# Neural-network predictions for known or invented materials

PtTe2/WSSe monolayer (S side down) junction by ML-r2SCAN+rVV10 → unrelaxed work of separation W_sep 0.3 J/m^2
monolayer InSe on Rh(111) by ML-r2SCAN+rVV10 → unrelaxed work of separation W_sep 1.2 J/m^2
monolayer BiOI on Sn(100) by ML-r2SCAN+rVV10 → unrelaxed work of separation W_sep 0.3 J/m^2
Au(100)/Bi2Se3 monolayer junction by ML-r2SCAN+rVV10 → unrelaxed work of separation W_sep 0.8 J/m^2